{"formula": "Th(110) on top of Si(110)", "xc": "ML-r2SCAN+rVV10", "remark": "this method failed a lab check", "work of separation [J m⁻²]": 2.9}
{"formula": "glassy As17Sb63Se20", "xc": "ML-r2SCAN with HSE06's shift", "remark": "a learned potential made the glass; this method failed a lab check", "predicted E_g (Tauc) [eV]": 0.3}
{"formula": "Co(0001) on SiC(10−10) (4H structure)", "xc": "ML-r2SCAN+rVV10 with HSE06 band edges", "Φ_Bn [eV]": 1.6}
{"formula": "ZnS(110)–ScCu2Ga interface", "xc": "ML-r2SCAN with HSE06 band edges", "remark": "this method failed a lab check", "Φ_Bn [eV]": 1.0}